Machine-learning estimates, not calculations

We ran ML-r2SCAN+rVV10 on Ce(001) on PtCoO2(11−20) (delafossite structure) (remark: this method has passed no lab check, and failed one on pairs that react) and found that its work of separation W_sep is 4.6 J/m². When Zn (0001) deposited on MgAl2O4 (001) is calculated with ML-r2SCAN+rVV10 (remark: this method failed a lab check: a work of adhesion's change between two substrates), the work of separation W_sep is 0.4 J/m². We ran ML-r2SCAN+rVV10 on cubic LaNi2 (111) on an orthorhombic CrB (021) substrate and found that its work of separation W_sep is 4.2 J/m². When P21/m Bi2In4S9(100) on R-3m NaTmS2(10-14) is calculated with ML-r2SCAN+rVV10, the work of separation W_sep is 0.5 J/m². When rhombohedral LiPb (01-12) on a cubic V3Sb (110) substrate is calculated with ML-r2SCAN+rVV10, the work of separation W_sep is 2.7 J/m². We ran ML-r2SCAN+rVV10 on FeB-type ZrGe (001) on a hexagonal MgTe (10-10) substrate (remark: this method failed a lab check: work of separation) and found that its work of separation W_sep is 0.8 J/m². We ran ML-r2SCAN+rVV10 on cubic TiC (100) on an orthorhombic GeSe (001) substrate (remark: this method failed a lab check: work of separation) and found that its work of separation W_sep is 0.7 J/m². We ran ML-r2SCAN+rVV10 on tetragonal Pd4Se (001) on a rhombohedral BiAlO3 (11-20) substrate (remark: this method failed a lab check: work of separation) and found that its work of separation W_sep is 1.6 J/m².